Neural-network predictions for real and hypothetical materials (not calculations).

Li6Mn3AlTe7 (space group C2/c)
functional: ML-r²SCAN+rVV10
largest spin moment within a sphere: 4.25 μB

cubic Na6Pd2C4O16S (space group Fd-3)
functional: ML-DFT-r2SCAN
mean sound speed: 3.17 km/s

hexagonal Ba2Pt3Y (space group P6/mmm)
functional: ML-DFT-r2SCAN
mean sound speed: 1.75 km/s

hexagonal Au6Sr2Ge3 (space group P-62m)
functional: ML-DFT-r2SCAN
remark: probably metallic, and in good metals electrons carry most of the heat
minimum lattice thermal conductivity: 0.396 W/(m K)

monoclinic Fe4Al5Mn2TiSc5 (space group Pm)
functional: ML-DFT-r2SCAN
largest spin moment within a sphere: 3.25 μB

cubic Cs8GeSb4 (space group Fd-3m)
functional: ML-DFT-HSE06
estimated band gap with spin-orbit coupling: 0.74 eV

H2CoNpO6 (space group I4/mmm)
functional: ML-r²SCAN+U shifted to the HSE06 gap
refractive index at 589 nm (across c): 2.40

La3Y9Bi4Ir4Rh12 (space group P3m1)
functional: ML-DFT-r2SCAN
hydrostatic bulk modulus: 118 GPa

monoclinic Cd4SiO6 (space group Cc)
functional: ML-r²SCAN shifted to the HSE06 gap
refractive index at 589 nm: 2.07

tetragonal PdIrZr6 (space group P4/mmm)
functional: ML-DFT-r2SCAN
universal anisotropy index: 0.47

cubic SnAl7Cu24 (space group Fm-3m)
functional: ML-DFT-r2SCAN
universal anisotropy index: 3.8

rhombohedral Cr3N2 (space group R-3m)
functional: ML-DFT-r2SCAN
elastic constant (C33): 398 GPa